Estimated by a model fitted to DFT

According to surrogate HSE06, Be at an Al site paired with Cl replacing an O atom in α-Al2O3 (remark: shallow levels aren't counted) has a E(+1/0) − E_VBM of 0.83 eV.